Output of a DFT surrogate for known or invented materials:

We ran ML-r²SCAN+rVV10 on P63/mmc Cr2AlC(10-10) on F-43m ZnTe(100) (remark: this method failed a lab check) and found that its ideal work of separation is 0.9 J/m².

We ran ML-r²SCAN+rVV10 on the Y2MoO6(100)/zinc germanium nitride (010) interface (remark: this method failed a lab check) and found that its ideal work of separation is 1.4 J/m².

When the magnesium cyanamide (01-12)/silicon carbide (110) [F-43m] interface is calculated with ML-r²SCAN+rVV10 (remark: this method failed a lab check), the ideal work of separation is 1.3 J/m².

We ran ML-r²SCAN+rVV10 on the BiGaO3(001)/BeO2H2(011) interface (remark: this method failed a lab check) and found that its ideal work of separation is 1.0 J/m².

When the barium fluoride (111)/niobium pentoxide (100) interface is calculated with ML-r²SCAN+rVV10 (remark: this method failed a lab check), the ideal work of separation is 0.8 J/m².

When the FeAl6(111)/lanthanum copper oxyselenide (100) interface, lattice match 2 is calculated with ML-r²SCAN+rVV10 (remark: this method failed a lab check), the ideal work of separation is 1.3 J/m².

We ran ML-r²SCAN+rVV10 on the titanium aluminide (101)/aluminum arsenide (110) interface (remark: this method failed a lab check) and found that its ideal work of separation is 1.8 J/m².

When I4/mmm In(101) on P42/mnm GeO2(110), fit 2 is calculated with ML-r²SCAN+rVV10 (remark: this method failed a lab check), the ideal work of separation is 1.1 J/m².

We ran ML-r²SCAN+rVV10 on the copper diselenide (010)/silver aluminum telluride (110) interface (remark: this method failed a lab check) and found that its ideal work of separation is 0.4 J/m².

When the sodium telluride (110)/gallium phosphate (10-10) interface is calculated with ML-r²SCAN+rVV10 (remark: this method failed a lab check), the ideal work of separation is 0.7 J/m².

When the cadmium fluoride (111)/cesium lead fluoride (110) interface is calculated with ML-r²SCAN+rVV10 (remark: this method failed a lab check), the ideal work of separation is 0.5 J/m².

When the magnesium bromide (0001)/Gd3GaO6(110) interface is calculated with ML-r²SCAN+rVV10 (remark: this method failed a lab check), the ideal work of separation is 0.3 J/m².

We ran ML-r²SCAN+rVV10 on Pm-3m NiAl(110) on P42/nmc Nb4O5(100), fit 2 (remark: this method failed a lab check) and found that its ideal work of separation is 2.9 J/m².

When P63/mmc Mg(10-10) on Fm-3m Pt(111), fit 3 is calculated with ML-r²SCAN+rVV10 (remark: this method failed a lab check), the ideal work of separation is 3.9 J/m².

When the MgB9N(0001)/bismuth(01-12) interface, lattice match 4 is calculated with ML-r²SCAN+rVV10 (remark: this method failed a lab check), the ideal work of separation is 1.2 J/m².

We ran ML-r²SCAN+rVV10 on the La10Si8O3(10-10)/lead sesquioxide (10-1) interface (remark: this method failed a lab check) and found that its ideal work of separation is 3.5 J/m².

We ran ML-r²SCAN+rVV10 on the iron palladium (001)/cubic titanium disulfide (110) interface, lattice match 2 (remark: this method failed a lab check) and found that its ideal work of separation is 2.4 J/m².

When the lithium iodide (110)/aluminum nitride (11-20) interface is calculated with ML-r²SCAN+rVV10 (remark: this method failed a lab check), the ideal work of separation is 0.6 J/m².

When the tungsten ditelluride (001)/trigonal silicon nitride (10-10) interface is calculated with ML-r²SCAN+rVV10 (remark: this method failed a lab check), the ideal work of separation is 0.6 J/m².

We ran ML-r²SCAN+rVV10 on the niobium diantimonide (20-1)/titanium dioxide (112) [I4_1/amd] interface (remark: this method failed a lab check) and found that its ideal work of separation is 0.5 J/m².

We ran ML-r²SCAN+rVV10 on the iron platinum (001)/cubic boron nitride (100) interface (remark: this method failed a lab check) and found that its ideal work of separation is 4.0 J/m².

When Fd-3m Si(110) on P-43m Cu3NbSe4(110) is calculated with ML-r²SCAN+rVV10 (remark: this method failed a lab check), the ideal work of separation is 1.2 J/m².

When the zinc metatitanate (10-14)/RuAl2(001) interface is calculated with ML-r²SCAN+rVV10 (remark: this method failed a lab check), the ideal work of separation is 1.7 J/m².

When Fm-3m PaN(100) on Pm-3m RuAl(100) is calculated with ML-r²SCAN+rVV10 (remark: this method failed a lab check), the ideal work of separation is 5.5 J/m².